Estimated by a model fitted to DFT

compound & symmetry & system & theory & remark & result \\
\hline
rhombohedral LaAlO$_{3}$ & - & Sr$_{La}$-P$_{La}$ & ML-HSE06 & shallow levels aren't counted & transition level above valence band (+3/+2) 0.03 eV \\
periclase (MgO) & - & H$_{i}$-Y$_{Mg}$ & ML-HSE06 & - & binding energy (positive if they attract) (Y_Mg(+1) + H_i(-1) → Y_Mg–H_i(0)) 1.06 eV \\
HfZrO4 & Pc & Mg on Zr's site next to a vacancy of O, an ordered alloy & ML-predicted HSE06 & shallow levels aren't counted & transition level below conduction band (-1/-2) 1.02 eV \\
baddeleyite-type HfO$_{2}$ & - & Re$_{Hf}$-Al$_{Hf}$ & estimated HSE06 & - & binding energy (positive if they attract) (Al_Hf(-1) + Re_Hf(+3) → Al_Hf–Re_Hf(+2)) 1.04 eV \\
cubic diamond (C) & - & Zr$_{C}$-B$_{C}$ & ML-HSE06 & - & binding energy (positive if they attract) (between neutral defects) 1.91 eV \\
α-quartz SiO$_{2}$ & - & Sr$_{Si}$-P$_{Si}$ & ML-estimated HSE06 & shallow levels aren't counted & transition level above valence band (-1/-3) 7.35 eV \\
θ-Al2O3 & C2/m & Mg on Al's site next to Ti on Al's site & surrogate HSE06 & - & binding energy (positive if they attract) (between neutral defects) 3.76 eV \\
cubic BAs & F-43m & C on As's site next to Zn on B's site & ML-predicted HSE06 & - & binding energy (positive if they attract) (C_As(-1) + Zn_B(+1) → C_As–Zn_B(0)) 1.07 eV \\